These calculated values have been blurred a little, so none is exact

We ran approximate HSE06 on substitutional silicon on the zirconium sublattice next to an Y_Zr substitution in m-ZrO2 and found that its transition level above valence band (0/-1) is 0.89 eV.